# Properties predicted by machine learning for materials that may not exist (not simulated directly)

[ML-r2SCAN+U] LiCrGaCu₂O₆ (#20): estimated energy gap = 0.5 eV